Estimates, from a fitted model

Columns: ML-estimated Debye characteristic temperature [K]; ML-estimated enthalpy of formation [eV/atom]
TiW₂Au | 301 -0.10
ZnNiSi₃ | 466 -0.24
In₅Pb₂O₆ | 222 -1.4
Sr₀.₉₃₁₂Ba₀.₀₂₈₈Fe₄Sb₁₁.₉₄ | 290 -0.20
Ni₀.₉Co₀.₁S₂ | 421 -0.43
Ho₂Ni₂Ge [Cmmm] | 271 -0.68
MgScW₂O₈ | 444 -2.8
GdPd₀.₅F₀.₅ | 206 -1.9
Na3FeS4 | 255 -1.0
LuP₂Pt₂ | 245 -1.0
Zr5AlSn2 | 305 -0.65
ErPd₂O | 259 -1.7
ScAgSe₂ | 216 -1.2
SrCuGe | 264 -0.44
As₂Se [P4/nmm] | 235 -0.09
Ir₀.₉Au₀.₁ [Fm-3m] | 348 0.08
Ge(Mo₃Se₄)₂ | 214 -0.55
Mn2Te8Mo4 | 164 -0.36
TiAu1.6Pd0.4 | 250 -0.48
CrFe₀.₆₉Co₁.₃₁Ge | 376 -0.18
Eu₂Fe₃Pd | 226 -0.20
Ti₀.₈₅Ta₀.₁₅ | 305 0.00
CoCl₃ | 228 -0.9
TaMo₂Ge₂C | 392 -0.33
TbCoGa4 | 360 -0.51
Ir5Ga2As | 255 -0.26
NbInPd₂ | 198 -0.44
Er₂PdS₂ | 247 -1.8
ScAlPd2 | 281 -0.9
BaMgPt | 176 -0.72
K₂SbAsO₆ | 366 -1.9
Ca2SiRh | 279 -0.68